Wherever a method is named below, the value is a machine-learned estimate of what it would give, not a calculation or measurement. Some random noise has been added.

In this work, the relaxed work of separation (impurity left on the energetically preferred surface) for Au(001) in contact with MoB2(10-14) (rhombohedral MoB2 type) across an interface containing carbon at 14.3 atoms per nm² (remark: not checked against measurements) at the surrogate r2SCAN level is 0.1 J m-2.
For a system consisting of gallium on the Ge sublattice at an interface site in the Sc/Ge(111) stack (remark: an idealized interface), the surrogate r2SCAN best-site segregation energy (interface minus semiconductor interior) is -0.6 eV.
The surrogate HSE06 functional places the binding energy (positive if they attract) (between neutral defects) for a nickel–niobium defect pair (Ni<sub>i</sub>–Nb<sub>i</sub>) in ZB InP at 0.8 eV.
The surrogate r2SCAN number for the bulk-to-interface segregation energy of an interface between Nb and Si(001) containing one magnesium atom in place of a host Si atom (remark: an idealized interface) is -2.5 eV.
Here the work of separation for a film of In(101) on Al2O3(100) (β-gallia structure) with a sheet density of 2.3e14 chlorine atoms per cm² at the interface (remark: this method failed a lab check: a work of adhesion's change between two substrates) is given by surrogate r²SCAN+rVV10 as 0.40 J m-2.
Evaluating the segregation energy per atom (most stable interface position minus a position inside the semiconductor) for boron on a host lattice site at the interface of Cd on Si(110) (remark: an idealized interface) with surrogate r2SCAN gives -0.5 eV.
In this work, the binding energy Eb for neutral pair from neutral constituents (positive means attraction) for the (Re(Si)–N(Si)) defect complex in silicon at the surrogate HSE06 level is 2.16 eV.
In this work, the attachment energy (one extra neutral interstitial joining a neutral cluster, positive if bound) for a vacancy whose nearest neighbours include two B in diamond cubic Si (Fd-3m) after capturing the Pd_i defect at the surrogate HSE06 level is 3.52 eV.
Note on Pb(111) deposited over 1.22 ML of sulfur on Si-terminated RuSi(111) (caesium chloride type) (remark: this method has passed no lab check, and failed one on pairs that react): relaxed interfacial work of separation with surrogate r²SCAN+rVV10 is 1.0 J m-2.
Note that the surrogate HSE06 interstitial trapping energy (energy before capture minus energy after, neutral charge states throughout) for interstitial palladium attached to the dopant-decorated vacancy CV in diamond-cubic germanium (Fd-3m) is 3.6 eV.
For the trap binding energy (last interstitial only, all species neutral, positive if trapped) for a cluster of four B substituted next to a vacancy in Si-I after capturing an extra iron atom between lattice sites, the surrogate HSE06 value is about 2.4 eV.
For a Br atom occupying an O lattice site adjacent to an interstitial Cu atom in rutile (TiO2), the surrogate HSE06 binding energy Eb (energy cost of separating the pair) for neutral defects is -0.10 eV.
Our surrogate r2SCAN estimate of the segregation energy per dopant atom for nickel at an interstitial site at the boundary between Si(110) and a film of Hf (hcp) (remark: an idealized interface) is about -2.19 eV.
Here the interfacial dopant segregation energy for interstitial boron sitting between the Y5Ge3 film and the Si(001) surface (remark: an idealized interface) is given by surrogate r2SCAN as -3.9 eV.
This section concerns substitutional selenium on the Si site in the interfacial region of Pt/Si(110) (remark: an idealized interface), whose segregation energy (minimum dopant energy over interface sites minus its energy within the semiconductor) in surrogate r2SCAN is about -2.0 eV.
Using surrogate HSE06, we find that the total vacancy-dopant binding energy for a vacant site bordered by one Ge and one P in substitutional positions in silicon (remark: all defects neutral) is about 2.28 eV.
At the surrogate r2SCAN level, the minimum segregation energy (interface minus semiconductor interior, at the most favourable site) for zinc occupying one Si site at the interface that Si(111) forms with Hf5Si3 (remark: an idealized interface) is about -1.50 eV.
